A machine-learned model estimated all of the following values to approximate the stated functional; they are not calculations or measurements. Some random noise has been added.

Our ML-DFT (r2SCAN) estimate of the bulk-to-interface segregation energy for the TaGe2/Si(001) interface with the Nb_i defect (remark: an idealized interface) is -2.68 eV.
If you need the trapping energy (energy released when the neutral cluster binds one more neutral interstitial) for diamond cubic Si (Fd-3m, #227) containing interstitial F attached to a dopant-vacancy complex of composition B2V, ML-hybrid DFT (HSE06) gives 3.1 eV.
The entry for Ta on Ge's site next to interstitial Na in diamond-cubic Ge (Fd-3m) records the ML-hybrid DFT (HSE06) binding energy (neutral defects, energy cost of separating the pair) as about 0.5 eV.
Estimated binding energy for neutral defects (> 0 is attractive) for Bi incorporated on the O sublattice adjacent to Al incorporated on the Cu sublattice in cuprite cuprous oxide (ML-hybrid DFT (HSE06)): 0.9 eV.
ML-hybrid DFT (HSE06) puts the binding energy (positive if they attract) (between neutral defects) for the Sc_La-Cu_Al complex in rhombohedral lanthanum aluminum oxide (R-3c) at about 0.6 eV.
Checked the ML-hybrid DFT (HSE06) neutral-pair binding energy (positive when the pair is more stable than its separate neutral parts) for one Te atom in place of a host S atom paired with Mg on the Mo sublattice at nearest-neighbour distance in monolayer MoS2 and got 0.8 eV.
